Estimated by a model fitted to DFT

sapphire (Al2O3), nearest-neighbor pair of a N interstitial and C substituting for Al by ML-HSE06 (remark: shallow levels aren't counted) -> transition level above valence band (+4/+3) 0.39 eV